Approximate values from a learned model (not simulated directly)

With ML-HSE06, we obtain for AgF6Nb (space group C2/m) a predicted electronic band gap of 4.45 eV.
With ML-r2SCAN+U, we obtain for Cu3FeO9Sc4 (space group Cmc2_1) a predicted electronic band gap of 1.72 eV.
Calculations on BaSc2Se4 (space group Pnma) with ML-r2SCAN and r2SCAN+rVV10 yield a static dielectric constant of 17.1.
With ML-HSE06, on the structure from r2SCAN+U, we obtain for BiS3V (space group P2_1/c) a high-frequency dielectric constant ε∞ of 10.0.
With ML-r2SCAN with HSE06 band edges, we obtain for F substituting for O (F_O) in LuNbO4 (space group P2/c) (in the growth that favours it most) (remark: further charges may be stable) a formation energy with the Fermi level at midgap of -0.77 eV.
With ML-r2SCAN+rVV10, we obtain for BiGaIn2(112) surface (space group P4/mmm) a vacuum work function of 4.06 eV.
Calculations on amorphous Ti0.9Al0.1Te1.95 on monolayer MoS2 with ML-r2SCAN with hybrid band edges (remark: a learned potential made the glass; this method failed a lab check) yield a conduction-band offset (Ti0.9Al0.1Te1.95 minus MoS2) of 1.15 eV.
Calculations on AlLiSi3 (space group Pnma) with ML-r2SCAN yield a bulk resistivity at room temperature of 43.6 μΩ·cm.